Formula  Symmetry  Functional  Bulk resistivity at room temperature [uOhm cm]
Ac3V3Co3O13  P-4m2  ML-GGA-PBEsol  80
hexagonal Zr<sub>2</sub>N<sub>2</sub>Te  P6<sub>3</sub>/mmc, #194  ML-r2SCAN meta-GGA  45.8
rhombohedral Rb<sub>2</sub>N<sub>3</sub>  R-3c, #167  ML-r2SCAN meta-GGA  74
cubic HfCoIrZn  F-43m, #216  ML-r2SCAN meta-GGA  15.2
cubic Hf<sub>4</sub>ON<sub>3</sub>  Pm-3m, #221  ML-r2SCAN meta-GGA  22.4
trigonal C<sub>3</sub>Sb<sub>5</sub>As  P-3, #147  ML-r2SCAN meta-GGA  32.8
orthorhombic V<sub>2</sub>FeBe<sub>2</sub>Si  Cmcm, #63  ML-r2SCAN meta-GGA  51
trigonal Ti<sub>20</sub>Se<sub>19</sub>  P-3m1, #164  ML-GGA-PBEsol  157
Sc5Pd4Ag  P4/mmm  ML-r2SCAN meta-GGA  15.9
triclinic Pt<sub>2</sub>SnVSe<sub>6</sub>  P1, #1  ML-r2SCAN meta-GGA  141
monoclinic Y<sub>3</sub>Mg<sub>7</sub>Fr<sub>4</sub>  P2<sub>1</sub>/m, #11  ML-r2SCAN meta-GGA  86
hexagonal Pa<sub>3</sub>PbC  P6/mmm, #191  ML-r2SCAN meta-GGA  64
orthorhombic ErRhAl  Pnma, #62  ML-r2SCAN meta-GGA  37.8
La3Al4Ag21  Amm2  ML-GGA-PBEsol  42.3
Sc2RuSi2  C2/m  ML-r2SCAN meta-GGA  106
ScVAl2B8  P6mm  ML-GGA-PBEsol  12.0
AlGaNi4Ge2Os4  Cm  ML-r2SCAN meta-GGA  50
hexagonal Ho<sub>3</sub>N<sub>2</sub>Se  P6<sub>3</sub>/mmc, #194  ML-r2SCAN meta-GGA  26.3
Sc3Ni6Al2  Im-3m  ML-r2SCAN meta-GGA  53
hexagonal ScFeSi  P-6m2, #187  ML-GGA-PBEsol  59
trigonal RuSi<sub>3</sub>B<sub>4</sub>C<sub>3</sub>  P3m1, #156  ML-GGA-PBEsol  17.8
NiCuGe  I4/mmm  ML-PBEsol+SOC  9.7
orthorhombic Ca<sub>2</sub>TmAgPd<sub>2</sub>Au<sub>3</sub>  Pmmm, #47  ML-r2SCAN meta-GGA  11.5
orthorhombic Hf<sub>6</sub>In<sub>2</sub>WN<sub>6</sub>  Pmn2<sub>1</sub>, #31  ML-PBEsol+SOC  38.5